# Approximate values from a learned model for possibly hypothetical materials (not simulated directly)

[ML-DFT (r2SCAN)] GeSb2O7 (space group C2221): hole mass = 4.1 m₀